# Properties predicted by machine learning for real and hypothetical materials (not simulated directly)

Fr2PtSb [Amm2] by ML-DFT-r2SCAN -> optical reflectivity R at 633 nm 31.8 %
SbSc3Sn2 [Immm] by ML-r2SCAN+rVV10 -> ρλ product along the least favorable axis 37.3 ×10⁻¹⁶ Ω m²
InPd2Pt2 [P2_1/m] by ML-DFT-r2SCAN -> interband part of Im ε(ω) at a photon energy of 5 eV 5.90
MoNa2F8 [P21/c] by ML-DFT-r2SCAN -> predicted derivative of the smallest direct gap with respect to ln V 0.09 eV
Ca3In4La4 [Immm] by ML-DFT-r2SCAN -> CIE 1976 lightness 79.9
CuIrScSi2 [P4/mmm] by ML-DFT-r2SCAN -> average sound velocity 3.16 km s⁻¹
TaPtAs [Pnma] by ML-DFT-r2SCAN -> Fermi-level density of states 0.182 per eV per atom
Nb2NiO6 [Pbcn] by ML-r2SCAN+U -> maximum local spin magnetic moment μ_spin within a sphere 1.69 Bohr magnetons
MnSc6Se12 [R-3] by ML-r2SCAN+U -> 11 component of the elastic stiffness tensor in Voigt notation 88 GPa
B10Ca2Rh [Pbam] by ML-DFT-r2SCAN -> interband part of Im ε(ω) at a photon energy of 2 eV 11.6
Fr2ZnSn [Cmcm] by ML-r2SCAN shifted to the HSE06 gap -> refractive index n in the crystallographic c direction at λ = 589 nm 4.02
GaO9Ta3 [C2/c] by ML-DFT-r2SCAN -> energy separation between the two highest valence bands 0.003 eV